Zn0.6875Cd0.3125S0.3125Se0.6875/In0.125Al0.875P on Ge(110); ML-HSE06 + SOC (remark: this method failed a lab check); hole barrier from the first layer into the second: -0.25 eV
tetragonal SrB₂S₄ (No. 125), temperature: 300; ML-r²SCAN; mean lattice thermal conductivity with one isotope of each element at 300 K by the Boltzmann equation in r2SCAN: 7.1 W/(m K)
amorphous Fe58Ta35W7 oxide; ML-r2SCAN+rVV10 (remark: a learned potential made the glass); Young's modulus: 84 GPa
cubic Cu₃Ga₂Cd intermetallic (No. 213), (310) surface plane; ML-r²SCAN; surface energy: 0.98 J/m2